# Values estimated by a neural network for materials that may not exist (not first-principles results)

ML-r2SCAN run on Au6 Ge3 La2 P1 Pd7 (space group P4/mbm) finished: plasma frequency = 3.72 eV